Crystal & Space group & Case & Functional & Remark & Result \\
\hline
AgAs & P41212 & temperature: 300 & ML-r2SCAN+rVV10 & - & mean lattice thermal conductivity with one isotope of each element at 300 K by the Boltzmann equation in r2SCAN 1.12 W/(m K) \\
strontium pyroantimonate weberite & - & - & ML-HSE06 & - & predicted band gap 3.27 eV \\
a-Si$_{0.79}$Mg$_{0.16}$B$_{0.05}$O$_{0.89}$N$_{0.62}$ & - & - & ML-r2SCAN+rVV10 & a learned potential made the glass & formation energy -2.10 eV/atom \\
amorphous La61S36Y3 oxide & - & - & ML-r²SCAN & a learned potential made the glass & predicted gap with tail states 4.17 eV \\
MoB on ZnTe(110) & - & - & ML-r²SCAN & - & interface energy 1.93 J/m² \\
C11H8AgN3O3Mo & P-1 & - & ML-r2SCAN+rVV10 & - & mean electron mass 6.5 m_e \\
KCsSiSe$_{2}$S & C2/m & neutral Cs vacancy (V$_{Cs}$), Cs-rich conditions & ML-r2SCAN+rVV10 & - & defect formation energy 4.27 eV \\
Mn$_{5}$Sc$_{2}$Y$_{3}$Sr$_{10}$O$_{25}$ & P-42m & - & ML-r²SCAN & - & hole mass 3.4 m_e \\
TiHf$_{2}$Se$_{6}$ & C2/m & Hf interstitial (Hf$_{i}$) & ML-r2SCAN+rVV10 with HSE06 band edges & further charges may be stable & transition level above valence band (+1/0) 0.76 eV \\
Co$_{4}$Ti$_{4}$Ge$_{7}$(101) slab & I4/mmm & - & ML-r²SCAN & - & surface energy 1.63 J/m2 \\
a-SiO$_{2}$-Al$_{2}$O$_{3}$-TiO$_{2}$ (molar ratio 76.3:15.6:8.1) & - & - & ML-r²SCAN & a learned potential made the glass & predicted gap with tail states 3.32 eV \\
PtMnF$_{6}$(10-11) slab & R-3 & from the bulk band edges & ML-HSE06 & - & ionization energy 8.85 eV \\
Sn$_{2}$K$_{2}$O$_{3}$ & P4$_{2}$/nnm & - & ML-r²SCAN & - & predicted band gap 1.31 eV \\
Au$_{2}$TaBaO$_{5}$ & P-1 & - & ML-B3LYP & - & energy of formation -1.95 eV/atom \\
amorphous Na81Ga10Si9 oxide & - & - & ML-r2SCAN+rVV10 & a learned potential made the glass & formation energy -2.04 eV/atom \\
ZnSbO3Cl & P21 & - & ML-HSE06 & - & predicted band gap 3.11 eV \\
FeAlSiO$_{5}$ & R-3m & - & ML-r2SCAN+U & - & energy of formation -2.66 eV/atom \\
ScRbGe$_{3}$O$_{8}$ & P-1 & - & ML-r2SCAN+U & - & hole mass 9.0 m_e \\
Cd(0001)–monolayer PbI$_{2}$ interface & - & - & ML-r2SCAN+rVV10 & - & unrelaxed work of separation 0.26 J/m² \\
stack of two MnBr$_{2}$ monolayers & - & - & ML-r2SCAN+rVV10 & this method failed a lab check & work of separation 0.195 J/m² \\
interface between Au$_{3}$Zn and InGaP$_{2}$(001) & - & - & ML-r²SCAN & - & interface energy 0.48 J/m² \\
Cs5AgPb3AuI12Cl & Pm & - & ML-HSEsol & - & predicted band gap 2.25 eV \\
MgLi$_{4}$Ge$_{2}$S$_{7}$ & Cc & Li-site Co (Co$_{Li}$) & ML-HSE06 & further charges may be stable & transition level above valence band (0/-1) 3.74 eV \\
P42/nmc HfO2(001) on P-1 Ca2V2O7(100), fit 2 & - & - & ML-r2SCAN+rVV10 with HSE06 band edges & - & valence offset (film less substrate) 0.08 eV \\